Machine-learning estimates, not calculations

| Crystal | Theory | Separation work [J/m²] |
|---|---|---|
| C2/m Nb6C5(11-1) grown on Pnma PdSi(111) | ML-predicted r²SCAN+rVV10 | 3.1 |
| Pm-3m BaNbO3(100) grown on Cmcm ZrSi2(001) | ML-predicted r²SCAN+rVV10 | 1.6 |